## tetragonal LiInS2 (lithium indium sulfide) in I-42d, #122, (110) surface
ML-r2SCAN results
ionization energy: 6.48 eV